Task: estimate the ML-r2SCAN result for the NbAl3/InAs(001) metal-semiconductor junction.
Answer: interfacial energy 1.17 J/m2

Q: What does ML-r2SCAN give for Nb2Se on SiGe(001)?
A: The interfacial energy is 0.59 J/m2.

Q: What does ML-r2SCAN give for the ErPt2/AlGaN2(0001) metal-semiconductor junction?
A: The interfacial energy is 1.06 J/m2.

Task: estimate the ML-r2SCAN result for Re3B on Si(001).
Answer: interfacial energy 1.51 J/m2

Q: What does ML-r2SCAN give for LaIr5 on InAlAs2(001)?
A: The interfacial energy is -0.48 J/m2.

Task: estimate the ML-r2SCAN result for the RhAs/InP(001) metal-semiconductor junction.
Answer: interfacial energy 0.64 J/m2

Q: What does ML-r2SCAN give for the WC/SiGe(110) metal-semiconductor junction?
A: The interfacial energy is 2.44 J/m2.

Q: What does ML-r2SCAN give for the YPb3/AlN(000-1) metal-semiconductor junction?
A: The interfacial energy is 1.24 J/m2.

Task: estimate the ML-r2SCAN result for the NiSi2/ZnSe(001) metal-semiconductor junction.
Answer: interfacial energy 0.97 J/m2

Q: What does ML-r2SCAN give for the Pd2B/Si(001) metal-semiconductor junction, with Bi segregation?
A: The interfacial energy is 0.42 J/m2.

Task: estimate the ML-r2SCAN result for the YSb/AlGaN2(10-10) metal-semiconductor junction.
Answer: interfacial energy 0.98 J/m2

Q: What does ML-r2SCAN give for the Co2B/GaN(000-1) metal-semiconductor junction?
A: The interfacial energy is 2.44 J/m2.

Task: estimate the ML-r2SCAN result for the Nb3Se4/Si(111) metal-semiconductor junction, with In segregation.
Answer: interfacial energy 0.87 J/m2

Q: What does ML-r2SCAN give for the TaNi2Ga/Ga2AsP(001) metal-semiconductor junction?
A: The interfacial energy is 0.94 J/m2.

Q: What does ML-r2SCAN give for the ZrC/CdTe(001) metal-semiconductor junction?
A: The interfacial energy is 0.62 J/m2.

Q: What does ML-r2SCAN give for the NiAs2/BP(110) metal-semiconductor junction?
A: The interfacial energy is 1.75 J/m2.

Task: estimate the ML-r2SCAN result for the Pt2Si/AlGaSb2(110) metal-semiconductor junction.
Answer: interfacial energy 0.26 J/m2

Task: estimate the ML-r2SCAN result for the TiAl3/Ge(110) metal-semiconductor junction.
Answer: interfacial energy 1.01 J/m2

Q: What does ML-r2SCAN give for the ZrIr3/InAlP2(110) metal-semiconductor junction?
A: The interfacial energy is 0.34 J/m2.

Task: estimate the ML-r2SCAN result for the Pt3Zn/BeTe(110) metal-semiconductor junction.
Answer: interfacial energy 0.56 J/m2

Q: What does ML-r2SCAN give for the Nb3Ga/Ge(001) metal-semiconductor junction?
A: The interfacial energy is 0.52 J/m2.

Task: estimate the ML-r2SCAN result for WP2 on InGaP2(001).
Answer: interfacial energy 1.38 J/m2

Q: What does ML-r2SCAN give for the Mo3Os/O-terminated diamond(001) metal-semiconductor junction?
A: The interfacial energy is -1.49 J/m2.

Task: estimate the ML-r2SCAN result for Zr2Rh on ZnS(001).
Answer: interfacial energy -0.58 J/m2